At the ML-r²SCANh level, Ra₉Ca₃Se₄O₂₄ (No. 146) shows an ε_∞ of 3.6.

According to ML-r2SCAN, a single Ge ↔ Ga site swap in Sc₄GaGeO (No. 63) (charge: 0) has a site-exchange energy for two neighboring atoms of 0.4 eV.

According to ML-r2SCAN, CsRbSiTe4 (C2/m) (at 300 K) has a phonon thermal conductivity of the isotopically pure crystal of 0.26 W/m·K.

According to ML-r2SCAN, the (011) surface plane of Ba₃SeS₂ (No. 71) has an ionization potential (IP) of 4.4 eV.

According to ML-r²SCAN+rVV10 with HSE06 band edges, Fm-3m Ir(111) on R-3m KYS2(0001) (remark: this method failed a lab check) has an n-type SBH of 3.0 eV.

According to ML-r2SCAN, ScTaBC (No. 12) has a formation energy from the elements of -0.7 eV per atom.

According to ML-r²SCAN+rVV10 with HSE06 band edges, rhombohedral BiAlO₃(112̄0) with a tetragonal InGaSb₂(100) [zincblende (110)] overlayer has a valence band offset ΔE_v (positive if lower in BiAlO₃) of 2.9 eV.

According to ML-r²SCANh, defect chalcopyrite zinc aluminum telluride has a static relative permittivity of 9.

At the ML-r2SCAN level, Zr₂TcIn (No. 225) shows an ω_p of 3.0 eV.

According to ML-r²SCAN+rVV10, the interface between Ti(0001) and BaF₂(111) (remark: this method failed a lab check) has a work of separation (WoS) of 1.0 J/m².

According to ML-r²SCAN+rVV10, Ta₃SeI₄F₃ (No. 156) has an estimated bandgap energy of 1.1 eV.

According to ML-r2SCAN, Ca₆Ga₂N (No. 225) has an ω_p of 3.1 eV.